Neural-network predictions for known or invented materials (not first-principles results):

## AuRhO₂ (011̄2) surface (R3̄m, #166)
ML-r2SCAN meta-GGA results
E_vac − E_VBM: 4.84 eV